Estimates, from a fitted model

compound | ML-estimated highest phonon frequency [cm⁻¹]
Cu2Co(VO4)2: 910
Li2PtC2: 1900
FeS1.81Se0.19: 450
Ba2SrO3: 270
Sr4P3HO12: 1600
Ag2Ti2O5: 740
Na0.99Cr1.7Ti0.3O4: 720
Sc0.92Al0.08PS3: 570
LuGe6: 250
Nd3Cu3Sb4: 200
Ca3Mn0.77Ni1.23O6: 650
GaN3Ti4: 590
MnMg2O4 [Fd-3m]: 680
K2La2Ce3O10: 600
Ta2.4Co1.02S6F0.6: 460
Cd3Sn2Se5: 180
RbS2N: 1200
TeIBr2: 220
SrMg(GeO3)2: 890
I2O7: 910
Sc3SiTe2: 330
SrHf(GeO3)3: 920
CdGeN2 (cadmium germanium nitride): 810
Si0.95Au0.05: 490